{"compound": "FeIn2GeN4", "space_group": "I-42m", "method": "ML-DFT (r2SCAN)", "bulk modulus B [GPa]": 159}
{"compound": "TaMnCu3Sn2Te8", "space_group": "No. 1", "method": "ML-r²SCAN+rVV10", "bulk modulus B [GPa]": 33.2}
{"compound": "Nb4P3N", "space_group": "No. 194", "method": "ML-r²SCAN+rVV10", "bulk modulus B [GPa]": 222}
{"compound": "AgGeO3", "space_group": "Pn-3", "method": "ML-DFT (r2SCAN)", "bulk modulus B [GPa]": 186}
{"compound": "Cr7O6N2", "space_group": "No. 225", "method": "ML-DFT (r2SCAN)", "bulk modulus B [GPa]": 208}
{"compound": "Y4MgS5", "space_group": "No. 87", "method": "ML-DFT (r2SCAN)", "bulk modulus B [GPa]": 92}
{"compound": "BaCuO2", "space_group": "P3121", "method": "ML-DFT (r2SCAN)", "bulk modulus B [GPa]": 86}
{"compound": "Tc4Rh3Ni", "space_group": "No. 42", "method": "ML-DFT (r2SCAN)", "bulk modulus B [GPa]": 306}
{"compound": "Ba2Sb2S5", "space_group": "Ima2", "method": "ML-r²SCAN+rVV10", "bulk modulus B [GPa]": 33.7}
{"compound": "YH", "space_group": "No. 225", "method": "ML-DFT (r2SCAN)", "bulk modulus B [GPa]": 66}
{"compound": "Sr3SiO5", "space_group": "No. 140", "method": "ML-r²SCAN+rVV10", "bulk modulus B [GPa]": 98}
{"compound": "ordered Rb1.5K0.5CuSb", "space_group": "No. 6", "method": "ML-r²SCAN+rVV10", "bulk modulus B [GPa]": 18.8}
{"compound": "Hf2Ta2C3", "space_group": "No. 12", "method": "ML-DFT (r2SCAN)", "bulk modulus B [GPa]": 232}
{"compound": "Tm2CuB4O10", "space_group": "No. 14", "method": "ML-DFT (r2SCAN)", "bulk modulus B [GPa]": 209}
{"compound": "Dy2NH2", "space_group": "No. 164", "method": "ML-r²SCAN+rVV10", "bulk modulus B [GPa]": 117}
{"compound": "Au5Ge2As3", "space_group": "No. 139", "method": "ML-r²SCAN+rVV10", "bulk modulus B [GPa]": 101}